Surrogate-model predictions

According to ML-estimated r2SCAN, Te_i in the 0 charge state in MoS2 (P63/mmc) (bulk 2H) has a long-range migration barrier of 0.95 eV.
At the estimated r2SCAN level, Fe on interstitial sites in charge state +2 in Ge (diamond-cubic) shows an activation energy for migration of 0.42 eV.
According to surrogate HSE06, As interstitial with charge +1 in HfO2 (monoclinic) has an activation energy for migration of 2.8 eV.
At the ML-r2SCAN level, I on interstitial sites [+1] in monoclinic ZrO2 shows an energy barrier for diffusion (excluding formation) of 1.82 eV.
At the ML-HSE06 level, migration of interstitial tungsten in Ga2O3 (C2/m) (β-phase, charge +2) shows a diffusion barrier of 1.44 eV.
According to ML-r2SCAN, Mo_N–V_N pair in rock-salt TiN has a long-range migration barrier of 3.71 eV.
At the estimated HSE06 level, Mg on Si moving with a neighbouring V_Si carrying total charge -2 in silicon shows a migration barrier of 1.94 eV.
According to surrogate r2SCAN, diffusing Te interstitials carrying total charge +6 in θ-Al2O3 has a migration enthalpy of 3.27 eV.
At the ML-predicted r2SCAN level, vacancy-assisted Ti on Si sites (with V_Si) in NiSi (orthorhombic) shows a hopping barrier for long-range diffusion of 1.65 eV.
According to ML-estimated r2SCAN, migration of interstitial Co in HfSiO4 (I41/amd) (zircon-type, charge +2) has a migration enthalpy of 0.57 eV.
According to estimated HSE06, S hopping via vacancies in SiC (F-43m) (3C, on C's site, paired with a vacancy of C, charge -2) has a hopping barrier for long-range diffusion of 4.4 eV.
According to estimated r2SCAN, the +2 state of the interstitial Ta atom in SnO2 (P42/mnm) (rutile) has an activation energy for migration of 1.58 eV.
At the surrogate r2SCAN level, Ge(Ni) diffusing via V(Ni) in NiSi2 (fluorite-type) shows a long-range migration barrier of 3.07 eV.
According to estimated r2SCAN, the +1 state of mobile interstitial Ta in Si3N4 (β-phase) has an energy barrier for diffusion (excluding formation) of 1.02 eV.
At the estimated r2SCAN level, Au interstitial [0] in BeO (P63mc) (wurtzite) shows a long-range migration barrier of 0.75 eV.
At the surrogate r2SCAN level, mobile interstitial Au in charge state 0 in BN (zinc-blende) shows a migration barrier of 1.21 eV.
According to surrogate r2SCAN, Se interstitial in charge state 0 in GaN (P63mc) (wurtzite) has a migration enthalpy of 1.27 eV.
According to surrogate r2SCAN, Co migration by the interstitial mechanism in GaP (F-43m) (zinc-blende, charge +2) has a long-range migration barrier of 0.66 eV.
At the surrogate r2SCAN level, Ca substituting Sc and migrating via a Sc vacancy [-4] in Sc2O3 (Ia-3) (bixbyite) shows a migration energy of 2.54 eV.
At the ML-predicted r2SCAN level, interstitially diffusing In in the +1 charge state in rhombohedral LaAlO3 shows a diffusion barrier of 1.12 eV.
According to estimated r2SCAN, Cl on O moving with a neighbouring V_O in the +1 charge state in hexagonal La2O3 has a hopping barrier for long-range diffusion of 2.6 eV.
At the estimated r2SCAN level, the Sn interstitial, q = -1 in SiGe, ordered as zinc blende (the real alloy is random) shows a kinetic barrier to long-range diffusion of 0.96 eV.
At the ML-r²SCAN level, vanadium hopping between interstitial positions in bulk 2H-tungsten diselenide (P6₃/mmc) (charge state +1) shows a migration barrier of 1.27 eV.
At the surrogate r2SCAN level, W on interstitial sites [+3] in LiTaO3 (rhombohedral) shows a migration barrier of 2.39 eV.
According to ML-estimated r2SCAN, the Ag_N–V_N complex in WC-type TaN has a migration barrier of 4.99 eV.
At the estimated r2SCAN level, the interstitial O atom with charge -2 in C (diamond-cubic) shows an activation energy for migration of 3.09 eV.
According to ML-r2SCAN, Ti on the Cd site paired with a Cd vacancy with charge -2 in CdTe (F-43m) (zinc-blende) has a rate-limiting migration barrier of 1.38 eV.
According to ML-predicted HSE06, the 0 state of mobile interstitial Pd in ZnTe (zinc-blende) has a migration barrier of 0.4 eV.
At the surrogate r2SCAN level, N_Al with a neighbouring V_Al in fcc Al shows an activation energy for migration of 1.42 eV.
At the estimated r2SCAN level, the Ta_B–V_B complex in the -2 charge state in BAs (F-43m) (zinc-blende) shows an energy barrier for diffusion (excluding formation) of 3.53 eV.
According to estimated r2SCAN, Hf on Ti moving with a neighbouring V_Ti in Ti (hcp) has a migration barrier of 0.68 eV.
According to ML-r2SCAN, the -1 state of interstitial Sb in CaF2 (fluorite-type) has a migration energy of 0.79 eV.